Li on Cd's site in CdInAsS (space group R3m) was studied in ML-r2SCAN+rVV10 with HSE06 band edges (remark: further charges may be stable), where its ε(0/−1) − E_v equals 0.0 eV.
cerium niobium gold oxide (Ce₆Nb₂AuO₁₃) (space group P3) was studied in ML-r2SCAN, where its G-modulus equals 45 GPa.
ordered Cd₀.₂Hg₀.₈Te₀.₁₅Se₀.₈S₀.₀₅ (space group P-6m2) was studied in ML-r2SCAN+rVV10, where its E_form equals -0.3 eV atom⁻¹.
the tantalum diselenide/1L-TiS₃ contact was studied in ML-r2SCAN+rVV10, where its unrelaxed work of adhesion equals 0.3 J/m².
Within ML-r2SCAN+rVV10 with HSE06 band edges, Fm-3m GeTe(111) on Ibam Ba2ZnBi2(010) is found to have a valence band offset (GeTe relative to Ba₂ZnBi₂) of -0.3 eV.
Within ML-r2SCAN, holmium ruthenium boride (HoRu₃B₂) (space group P6/mmm) (remark: 4f levels left out) is found to have an estimated band gap of 0.0 eV.
Mo3P on Si(111) was studied in ML-r2SCAN, where its interfacial energy equals 0.9 J/m².
Within ML-r2SCAN+U, ZnNiZrO4 (space group P21/c) is found to have a G-modulus of 62 GPa.
Within ML-r2SCAN, MgSi₄O₉ (space group P321) is found to have a bulk modulus B of 101 GPa.
Within ML-r2SCAN, barium bismuth oxide (Ba₅Bi₂O₂) (space group C2/m) (temperature: 300) is found to have an average lattice thermal conductivity κ_L at 300 K without isotope scattering (Boltzmann transport equation, r2SCAN) of 0.7 W/mK.
Within ML-r2SCAN, Ba9Sr6Ca4In11Cu2 (space group Immm) is found to have a G-modulus of 13 GPa.
Within ML-r2SCAN with HSE06 band edges, Al on Ti's site in Ti(SeO3)2 (space group P21/c) (in the growth that favours it most) (remark: further charges may be stable) is found to have a defect formation enthalpy with the Fermi energy at midgap of 0.2 eV.